* Sn (100) on a Hf-terminated SrHfO3 (101) (orthorhombic perovskite structure) substrate: ML-r²SCAN+rVV10 with HSE06 band edges electron barrier 2.40 eV